Properties predicted by machine learning for real and hypothetical materials:

Task: estimate the ML-r2SCAN result for a (001)-oriented orthorhombic Cu5ZnSi surface in Cmcm, #63.
Answer: surface energy γ 1.34 J m⁻²

Q: What does ML-r2SCAN give for tetragonal PbHf2GeO8 in I-42m, #121?
A: The modulus of rigidity (G) is 52 GPa.

Task: estimate the ML-r2SCAN result for trigonal Tl2AgInSb2S2Se4 in P-3m1, #164 (remark: without LO-TO splitting).
Answer: top zone-centre optical mode 254 1/cm

Q: What does ML-r2SCAN give for tetragonal TaNi9Si2 in P4/mmm, #123?
A: The resistivity ρ at 300 K is 38.5 μΩ-cm.